At the ML-r2SCAN level, rhombohedral TaBiCa<sub>2</sub>O<sub>6</sub> (R3c, rhombohedral) shows a mean electron effective mass of 1.33 m_e. According to ML-r2SCAN, rhombohedral CuRa<sub>2</sub>TeO<sub>6</sub> (R3, rhombohedral) has a mean electron effective mass of 5.7 m_e. According to ML-r2SCAN+U, rhombohedral Co<sub>2</sub>CsSbBr<sub>8</sub> (R-3, rhombohedral) has a mean electron effective mass of 12.0 m_e. At the ML-r2SCAN level, tetragonal ZrCu<sub>2</sub>Bi<sub>2</sub>O<sub>4</sub>S<sub>2</sub> (I4/mmm, tetragonal) shows a mean electron effective mass of 0.29 m_e.